According to ML-r²SCAN, Ga4NiAg (P4/mmm) has an elastic stiffness C13 of 74 GPa.
According to ML-r2SCAN+rVV10, orthorhombic C18H21N (No. 65) has an elastic stiffness C13 of 9 GPa.
At the ML-r2SCAN+U+rVV10 level, triclinic Si10H16CoO10 (No. 2) shows an elastic stiffness C13 of 12 GPa.
At the ML-r²SCAN level, orthorhombic GeCrRhS4 (No. 74) shows an elastic stiffness C13 of 67 GPa.